Machine-learning estimates, not calculations

Compound & Symmetry & Case & Method & Remark & Result \\
\hline
ordered Hf0.5Zr0.5O2 & Pc & Sr-for-Hf substitution complexed with the O self-interstitial, alloy with ordered site occupancy & ML-estimated HSE06 & shallow levels aren't counted & transition level above valence band (-2/-4) 2.53 eV \\
ordered zinc blende Si0.5Ge0.5 & - & Mg diffusing interstitially, neutral & surrogate r²SCAN & - & migration barrier 1.35 eV \\
diamond (carbon) & - & Co at an interstitial site complexed with Li at an interstitial site & ML-predicted HSE06 & - & binding energy (positive if they attract) (Co_i(-1) + Li_i(0) → Co_i–Li_i(-1)) 2.3 eV \\
SiO2 & P3221 & Fe migration by the interstitial mechanism, α-quartz, charge 0 & ML-r²SCAN & - & migration barrier 0.27 eV \\
wurtzite zinc oxide & - & Y-for-Zn substitution complexed with the Zn self-interstitial & ML-estimated HSE06 & - & binding energy (positive if they attract) (Y_Zn(+1) + Zn_i(+2) + e⁻ → Y_Zn–Zn_i(+2)) -0.57 eV \\
rutile titanium dioxide & - & vacancy-mediated Ca diffusion on the Ti sublattice, -6 charge state & surrogate r²SCAN & - & migration barrier 1.89 eV \\
rutile GeO2 & P42/mnm & In on Ge's site next to Sb on Ge's site & estimated HSE06 & - & binding energy (positive if they attract) (In_Ge(0) + Sb_Ge(+1) → In_Ge–Sb_Ge(+1)) 0.14 eV \\
InGaZnO4 & P2/m & Ge on Zn's site next to Sn on In's site, an ordered alloy & ML-HSE06 & - & binding energy (positive if they attract) (Fermi level at the conduction band's bottom) -0.66 eV \\
A-type lanthanum oxide & - & Hf-for-La substitution complexed with Na at an interstitial site & ML-predicted HSE06 & - & binding energy (positive if they attract) (Hf_La(+1) + Na_i(+1) → Hf_La–Na_i(+2)) 0.28 eV \\
rhombohedral perovskite lanthanum aluminate & - & C-for-O substitution complexed with a K-for-La substitution & ML-estimated HSE06 & - & binding energy (positive if they attract) (C_O(+6) + K_La(-2) → C_O–K_La(+4)) 2.45 eV \\
cubic boron arsenide & F-43m & Li-for-B substitution complexed with H at an interstitial site & ML-HSE06 & shallow levels aren't counted & transition level above valence band (+1/0) 0.06 eV \\
corundum (alumina) & - & B-for-Al substitution complexed with a Ca-for-Al substitution & surrogate HSE06 & - & binding energy (positive if they attract) (B_Al(0) + Ca_Al(-1) → B_Al–Ca_Al(-1)) 0.48 eV \\
monoclinic gallium oxide & - & Ag-for-Ga substitution complexed with a Li-for-Ga substitution & ML-estimated HSE06 & - & binding energy (positive if they attract) (Ag_Ga(0) + Li_Ga(0) → Ag_Ga–Li_Ga(0)) 1.35 eV \\
zinc blende gallium antimonide & - & vacancy-mediated Si diffusion on the Ga sublattice, neutral & ML-estimated r²SCAN & - & migration barrier 1.66 eV \\
β-silicon nitride & - & Ge-for-Si substitution complexed with a Sn-for-Si substitution & ML-estimated HSE06 & - & binding energy (positive if they attract) (Ge_Si(0) + Sn_Si(-2) → Ge_Si–Sn_Si(-2)) 0.07 eV \\
4H-silicon carbide & - & Ag-for-C substitution complexed with F at an interstitial site & surrogate HSE06 & - & binding energy (positive if they attract) (Ag_C(+1) + F_i(+1) → Ag_C–F_i(+2)) 1.58 eV \\